These calculated values have been blurred a little, so none is exact

Formula & Space group & Case & Theory & Remark & Result \\
\hline
tetragonal tin monoxide & - & F_O–Va_Sn pair & approximate HSE06 & - & pairing energy (isolated defects minus complex) for neutral pair from neutral constituents 1.86 eV \\
IGZO (InGaZnO4) & P2/m, #10 & Al_Zn–Va_Ga pair, compositionally ordered alloy & approximate HSE06 & Al_Zn–v_Ga(-2) can rearrange into a lower defect; Al_Zn–v_Ga can rearrange into a lower defect; v_Ga can rearrange into a lower defect & pairing energy (isolated defects minus complex) for (Al_Zn-Va_Ga)²⁻ formed from Al_Zn⁺ + Va_Ga³⁻ 1.49 eV \\
4H-SiC & P63mc & C on Si's site next to Cl on C's site & approximate HSE06 & C_Si–Cl_C can rearrange into a lower defect & pairing energy (isolated defects minus complex) for neutral pair from neutral constituents 2.43 eV \\
beta-silicon nitride & P6_3/m, #176 & C_Si–Hf_Si pair & approximate HSE06 & - & pairing energy (isolated defects minus complex) for (C_Si-Hf_Si)⁻ formed from C_Si⁻ + Hf_Si⁰ 1.61 eV \\
Cu2O & Pn-3m & N on O's site next to a vacancy of O & approximate HSE06 & - & pairing energy (isolated defects minus complex) for (N_O-Va_O)⁻ formed from N_O⁻ + Va_O⁰ -0.1 eV \\
monoclinic gallium oxide & - & Li_Ga–Li_i pair & approximate HSE06 & - & pairing energy (isolated defects minus complex) for (Li_Ga-Li_i)⁺ formed from Li_Ga⁰ + Li_i⁺ 0.86 eV \\
corundum (alumina) & - & F_O–Zr_Al pair & approximate HSE06 & - & pairing energy (isolated defects minus complex) for (F_O-Zr_Al)⁺ formed from F_O⁺ + Zr_Al⁰ 0.35 eV \\
zinc-blende CdTe & F-43m & Cl on Te's site next to In on Cd's site & approximate HSE06 & - & pairing energy (isolated defects minus complex) for (Cl_Te-In_Cd)²⁺ formed from Cl_Te⁺ + In_Cd⁺ -0.19 eV \\
m-hafnium oxide & - & N_O–Va_O pair & approximate HSE06 & the host may rearrange around N_O–v_O(+7); N_O–v_O(+7) may not be converged; N_O(+5) may not be converged & pairing energy (isolated defects minus complex) for (N_O-Va_O)⁷⁺ formed from N_O⁵⁺ + Va_O²⁺ -1.13 eV \\
diamond cubic silicon & Fd-3m, #227 & H_i–N_i pair & approximate HSE06 & - & pairing energy (isolated defects minus complex) for neutral pair from neutral constituents 2.62 eV \\
alpha-quartz silica & P3_221, #154 & Hf_Si–F_i pair & approximate HSE06 & Hf_Si–F_i can rearrange into a lower defect; F_i can rearrange into a lower defect & pairing energy (isolated defects minus complex) for EF at the CBM 0.86 eV \\
monoclinic zirconia & P2_1/c, #14 & C_O–La_Zr pair & approximate HSE06 & - & pairing energy (isolated defects minus complex) for EF at the CBM -0.82 eV \\
wurtzite GaN & P63mc & S on N's site next to a vacancy of N & approximate HSE06 & - & pairing energy (isolated defects minus complex) for EF at midgap -0.64 eV \\
ordered Hf0.5Zr0.5O2 & Pc, #7 & La_Zr–La_Zr pair, compositionally ordered alloy & approximate HSE06 & La_Zr–La_Zr(0) has rearranged away from the named sites; the host may rearrange around La_Zr–La_Zr(0) & pairing energy (isolated defects minus complex) for neutral pair from neutral constituents 0.17 eV \\
tetragonal strontium titanate & I4/mcm, #140 & F_O–Sc_Ti pair & approximate HSE06 & sensitive to the host's soft mode; the perfect host can distort, which the reference lacks & pairing energy (isolated defects minus complex) for neutral pair from neutral constituents 2.88 eV \\
cubic gallium arsenide & - & C_As–Va_Ga pair & approximate HSE06 & C_As–v_Ga can rearrange into a lower defect; v_Ga can rearrange into a lower defect & pairing energy (isolated defects minus complex) for (C_As-Va_Ga)⁻ formed from C_As⁻ + Va_Ga⁰ 0.1 eV \\
CuAu-I ordered In0.5Ga0.5As & - & S_As–Va_As pair, compositionally ordered alloy & approximate HSE06 & - & pairing energy (isolated defects minus complex) for neutral pair from neutral constituents 0 eV \\
zinc blende gallium phosphide & - & O_P–Si_Ga pair & approximate HSE06 & - & pairing energy (isolated defects minus complex) for (O_P-Si_Ga)⁰ formed from O_P⁻ + Si_Ga⁺ 0.86 eV \\
w-aluminum nitride & - & Si_Al–Ti_Al pair & approximate HSE06 & - & pairing energy (isolated defects minus complex) for (Si_Al-Ti_Al)⁻ formed from Si_Al⁺ + Ti_Al⁻ + e⁻ 0.68 eV \\
diamond-cubic Ge & Fd-3m & P on Ge's site next to Sb on Ge's site & approximate HSE06 & - & pairing energy (isolated defects minus complex) for neutral pair from neutral constituents 0.19 eV \\
cubic indium oxide & - & Si_In–Va_In pair & approximate HSE06 & the host may rearrange around Si_In–v_In(+3); v_In(+2) can rearrange into a lower defect; the host may rearrange around v_In(+2) & pairing energy (isolated defects minus complex) for (Si_In-Va_In)³⁺ formed from Si_In⁺ + Va_In²⁺ 0.92 eV \\
bromellite (beryllium oxide) & - & B_Be–H_i pair & approximate HSE06 & B_Be–H_i(-4) may not be converged & pairing energy (isolated defects minus complex) for (B_Be-H_i)⁴⁻ formed from B_Be³⁻ + H_i⁻ 0.47 eV \\
argutite (germanium dioxide) & - & F_O–H_i pair & approximate HSE06 & - & pairing energy (isolated defects minus complex) for EF at midgap -0.16 eV \\
zirconium silicate (ZrSiO4) & I4_1/amd, #141 & La_Zr–P_Si pair & approximate HSE06 & - & pairing energy (isolated defects minus complex) for EF at the VBM 0.04 eV \\
cubic diamond (carbon) & - & Be_C–C_i pair & approximate HSE06 & - & pairing energy (isolated defects minus complex) for (Be_C-C_i)²⁻ formed from Be_C²⁻ + C_i⁰ 1.22 eV \\
wurtzite zinc oxide & P6_3mc, #186 & In_Zn–Mg_Zn pair & approximate HSE06 & - & pairing energy (isolated defects minus complex) for neutral pair from neutral constituents -0.37 eV \\
cubic Sc2O3 & Ia-3 & N on O's site next to a vacancy of O & approximate HSE06 & - & pairing energy (isolated defects minus complex) for (N_O-Va_O)⁻ formed from N_O⁻ + Va_O⁰ 0.03 eV \\
calcium fluoride (CaF2) & Fm-3m, #225 & Na_Ca–O_F pair & approximate HSE06 & the host may rearrange around Na_Ca–O_F(0); the host may rearrange around O_F(+1) & pairing energy (isolated defects minus complex) for (Na_Ca-O_F)⁰ formed from Na_Ca⁻ + O_F⁺ 1.19 eV \\
zinc-blende InP & F-43m & C on P's site next to Cd on In's site & approximate HSE06 & C_P–Cd_In can rearrange into a lower defect & pairing energy (isolated defects minus complex) for neutral pair from neutral constituents 0.16 eV \\